Properties predicted by machine learning for possibly hypothetical materials (not simulated directly).

| Compound | Theory | Remark | Young's modulus [GPa] |
|---|---|---|---|
| amorphous B–Si–Ga–O (22.4 at.% B, 13.1 at.% Si, 1.9 at.% Ga and 62.6 at.% O) | ML-r2SCAN+rVV10 | a learned potential made the glass | 35.6 |
| amorphous Y51La41Sr8 oxide | ML-r2SCAN+rVV10 | a learned potential made the glass | 87 |
| amorphous Te–W–Al–O (16.3 at.% Te, 9.1 at.% W, 5.9 at.% Al and 68.7 at.% O) | ML-r2SCAN+rVV10 | a learned potential made the glass | 47.1 |
| amorphous W52Ir42Fe6 | ML-r2SCAN | a learned potential made the glass; the modulus is about 15% above a fully relaxed glass's | 214 |
| amorphous Si–Ba–O–N (27 at.% Si, 21.2 at.% Ba, 5.2 at.% O and 46.6 at.% N) | ML-r2SCAN+rVV10 | a learned potential made the glass | 79 |
| amorphous Hf56Si30Al14 oxynitride with 28% N | ML-r2SCAN+rVV10 | a learned potential made the glass | 145 |
| amorphous Zr–La–Nb–Y–O (14.4 at.% Zr, 9.6 at.% La, 7.2 at.% Nb, 3.1 at.% Y and 65.8 at.% O) | ML-r2SCAN+rVV10 | a learned potential made the glass | 105 |
| amorphous Al75Si16Y9 oxynitride with 14% N | ML-r2SCAN+rVV10 | a learned potential made the glass | 148 |